# Learned estimates of DFT results for real and hypothetical materials (not calculations)

According to ML-r²SCAN with HSE06 band edges, Si on Al's site in Zn2AlO2N (Cmc21) (remark: further charges may be stable) has an ε(0/−1) − Ev of 3.70 eV.
At the ML-r²SCAN with HSE06 band edges level, a Ga antisite on the Bi site in BiGaTeO6 (P312) (remark: further charges may be stable) shows an ε(0/−1) − Ev of 2.87 eV.